None of the values below was calculated or measured; each is a machine-learned estimate of what the named method would yield. Some random noise has been added.

Density functional theory with ML-estimated r2SCAN+rVV10 puts the relaxed work of adhesion for Pt(111) on B-ended rhenium diboride-type ReB2(0001) with an amount of Mg equivalent to 3/4 ML where the two meet (remark: this method has passed no lab check, and failed one on pairs that react) at 3.1 J/m².
The ML-estimated r2SCAN number for the impurity-modified work of separation of Nb(110) in contact with rock salt-type HfN(110) across an interface containing 13.9 atoms of Cr per square nanometre (remark: not checked against measurements) is 4.5 J/m².
Within ML-estimated r2SCAN, the relaxed work of separation for CuZn(110) on TaSi2(11-21) (C40 structure) with 6.9e14 Mg atoms per square centimetre between them (remark: not checked against measurements) comes to 1.9 J/m².
Next is a layer of Pt(111) on a substrate of Ni2B(101) (CuAl2 structure) with 1/4 ML of C sandwiched between them (remark: this method has passed no lab check, and failed one on pairs that react), where ML-estimated r2SCAN+rVV10 puts the relaxed work of separation (impurity left on the energetically preferred surface) at about 4.0 J/m2.
Result for an interface holding 0.62 ML of S between Pt(111) and YOF(0001) (rhombohedral oxyfluoride structure) (remark: this method failed a lab check: a work of adhesion's change between two substrates), ML-estimated r2SCAN+rVV10 level, relaxed separation energy per unit area: 0.44 J/m2.
Going by ML-estimated r2SCAN, the relaxed film-substrate work of separation for Mg(0001) on TiN(001) (rock salt structure) with B at a coverage of 0.56 ML where the two meet (remark: not checked against measurements) should be 1.4 J/m2.
The ML-estimated r2SCAN+rVV10 functional places the relaxed work of separation (cost per unit area of detaching the film, with the impurity on the more favourable face) for a layer of AgMg(110) on a substrate of IrO2(100) (rutile structure) with H at 14.2 atoms per nm² sandwiched between them (remark: this method has passed no lab check, and failed one on pairs that react) at 2.4 J/m2.
Within the ML-estimated r2SCAN+rVV10 approximation, the film-substrate work of separation (including relaxation, with the impurity remaining on the surface where it is more stable) for AlN(11-20) (wurtzite structure) coated with Ta(110), with 0.73 ML of Al at the boundary (remark: this method failed its lab check) takes the value about 2.46 J/m2.
Q: What is the ML-estimated r2SCAN+rVV10 relaxed adhesion energy (work per area to split the interface, minimized over which surface keeps the impurity) for a film of Na(110) on N-ended TaN(11-21) (ε-TaN structure) with 1.12 ML of C at the interface (remark: this method has passed no lab check, and failed one on pairs that react)? A: 1.2 J/m2.
The short answer is that the ML-estimated r2SCAN+rVV10 impurity-modified work of separation for the Tl(0001)/molybdenum disilicide-type MoSi2(101) interface after the addition of F at a coverage of 1.22 ML (remark: this method has passed no lab check, and failed one on pairs that react) is 0.6 J/m2.
The ML-estimated r2SCAN+rVV10 relaxed separation work for Ta(110)/rock salt-type TiN(110) with 3.4e14 B atoms per square centimetre between film and substrate (remark: this method has passed no lab check, and failed one on pairs that react) is about 4.2 J/m2.
Method: ML-estimated r2SCAN; property: film-substrate work of separation (including relaxation, with the impurity remaining on the surface where it is more stable); structure: Si-ended X1 oxyorthosilicate-type La2SiO5(010) coated with Ru(0001), with C at 1/3 monolayer coverage at the boundary (remark: not checked against measurements); value: 0.53 J/m2.
Density functional theory with ML-estimated r2SCAN+rVV10 puts the relaxed interfacial work of separation for an overlayer of Tl(0001) on MoB2(01-12) (rhombohedral MoB2 structure) with a sheet density of 1.3e15 N atoms per cm² at the buried interface (remark: this method has passed no lab check, and failed one on pairs that react) at 1.2 J/m².
Question: For β-YF3-type YF3(001) covered first with Cl at an areal density of 8.0 nm^-2 and then with Ag(111) (remark: not checked against measurements), what is the relaxed film-substrate work of separation in ML-estimated r2SCAN? Answer: 0.3 J/m2.
If ML-estimated r2SCAN+rVV10 is used for the AgMg(110)/ilmenite-type ZnTiO3(0001) interface with 6.8 atoms of F per square nanometre (remark: this method failed a lab check: a work of adhesion's change between two substrates), the resulting work of separation (relaxed separated slabs minus the joined interface, per unit area, with the impurity on its preferred side) is 1.6 J/m².
The ML-estimated r2SCAN result for the relaxed adhesion energy (work per area to split the interface, minimized over which surface keeps the impurity) of an overlayer of Ir(001) on ruthenium diboride-type RuB2(110) with F impurities at 8.0e14 cm⁻² at the buried interface (remark: not checked against measurements) is 0.0 J/m².
